At the ML-r2SCAN meta-GGA level, Sr2V2O7 (space group Cmcm) shows a hole mass of 3.9 m_e.

At the ML-r2SCAN+rVV10 level, C9Cu6CoN6O2 (space group C2/m) shows a hole mass of 3.00 m_e.

According to ML-r2SCAN+rVV10, RbBaYCl₆ (space group #163) has a hole mass of 9.9 m_e.

According to ML-r2SCAN+rVV10, Cs₂SnO₂ (space group #12) has a hole mass of 1.41 m_e.

At the ML-r2SCAN+U+rVV10 level, Ti₂Br₃F (space group #31) shows a hole mass of 12.4 m_e.

At the ML-r2SCAN meta-GGA level, Ag₄ZnF₆ (space group #128) shows a hole mass of 5.5 m_e.

According to ML-r2SCAN meta-GGA, Ca₂InAlS₅ (space group #6) has a hole mass of 1.41 m_e.

According to ML-r2SCAN+rVV10, C₁₃H₁₀CuP₂O₄ (space group #4) has a hole mass of 10.6 m_e.

According to ML-r2SCAN meta-GGA, BaBiMnFeO5 (space group P4/nmm) has a hole mass of 1.66 m_e.

According to ML-r2SCAN+U, Y2ZnTlO6 (space group P-1) has a hole mass of 3.2 m_e.

According to ML-r2SCAN+U, Ca₂Y₄ZrSO₁₂ (space group #1) has a hole mass of 6.4 m_e.

At the ML-r2SCAN meta-GGA level, RaMnPoO6 (space group P312) shows a hole mass of 10.0 m_e.

According to ML-HSE06 with spin-orbit coupling where it matters, averaged at 300 K, over all directions, CdMg4Be3Te8 (space group P1) (carriers: holes) has a mean hole mass in HSE06 of 0.63 mₑ.

According to ML-r2SCAN meta-GGA, CaBAsO5 (space group P21/c) has a hole mass of 6.3 m_e.

At the ML-r2SCAN meta-GGA level, K₂Hg₂Ge₂O₇ (space group #162) shows a hole mass of 2.13 m_e.

According to ML-r2SCAN meta-GGA, Lu3In2B6O12F9 (space group R3m) has a hole mass of 6.0 m_e.